{"formula": "Sn2NaS4", "sg": "Fd-3m", "xc": "ML-DFT-HSE06", "predicted band gap Eg [eV]": 0.00}
{"formula": "GeSiTe4", "sg": "I-4", "case": "Te on Si's site", "xc": "ML-DFT-HSE06", "remark": "further charges may be stable", "(-/0) thermodynamic transition level above the valence band edge [eV]": 0.93}
{"formula": "CrBeTlS3 (10-14) surface", "sg": "R-3", "xc": "ML-r²SCAN+rVV10", "valence band maximum below the vacuum level [eV]": 5.26}
{"formula": "TiAl(101) on a rock salt-structured NaF(110) substrate", "xc": "ML-r²SCAN+rVV10 with HSE06 band edges", "barrier height ΦBn [eV]": 1.87}
{"formula": "KSrNbIrO6", "sg": "Fddd", "xc": "ML-DFT-r2SCAN", "ΔHf [eV atom⁻¹]": -2.32}
{"formula": "ML WS2 contacted by Os(10-10)", "xc": "ML-r²SCAN+rVV10", "work per unit area to rigidly separate the interface [J/m^2]": 1.58}
{"formula": "Y4C3", "sg": "I-43d", "case": "germanium-for-carbon substitution (Ge_C)", "xc": "ML-DFT-HSE06", "remark": "further charges may be stable", "(0/+) thermodynamic transition level above the valence band edge [eV]": 0.04}
{"formula": "AlCr4Ta", "sg": "F-43m", "case": "Cr/Al site exchange, charge: 0", "xc": "ML-DFT-r2SCAN", "total energy change on exchanging the positions of two nearby atoms [eV]": 1.40}
{"formula": "Cu(111) on ZrO2(001) (baddeleyite structure)", "xc": "ML-r²SCAN+rVV10", "remark": "this method failed a lab check", "reversible work per unit area to separate the interface into two free surfaces [J/m^2]": 1.07}
{"formula": "Th3Ge", "sg": "P6_3/mmc", "xc": "ML-DFT-PBEsol", "electrical resistivity at 300 K [micro-ohm cm]": 48}
{"formula": "LaCuTe2", "sg": "P21/c", "xc": "ML-DFT-r2SCAN", "bulk modulus K [GPa]": 50.0}
{"formula": "Ta3La3N8", "sg": "Pc", "case": "tantalum interstitial (Ta_i)", "xc": "ML-DFT-HSE06", "remark": "further charges may be stable", "(0/+) thermodynamic transition level above the valence band edge [eV]": 1.54}
{"formula": "In0.1875Ga0.8125P/Al0.375Ga0.625Sb on In0.47Al0.53As(001)", "xc": "ML-HSE06 with spin–orbit coupling", "remark": "this method failed a lab check", "VBO (In0.1875Ga0.8125P relative to Al0.375Ga0.625Sb) [eV]": -0.84}
{"formula": "ZnCdTe2", "sg": "P-4m2", "case": "phosphorus-for-tellurium substitution (P_Te)", "xc": "an ML model of the study of a defect (r²SCAN+rVV10, against HSE06's band edges)", "remark": "further charges may be stable", "defect formation energy at mid-gap under the most favorable growth conditions [eV]": 0.28}
{"formula": "Sc4TaGe3", "sg": "I4/mcm", "case": "(100) surface", "xc": "ML-DFT-r2SCAN", "vacuum work function [eV]": 3.69}
{"formula": "amorphous Pt0.7Al0.3O1.85 on GaSb", "xc": "ML-r²SCAN with hybrid band edges", "remark": "a learned potential made the glass; this method failed a lab check", "electron barrier height [eV]": 1.29}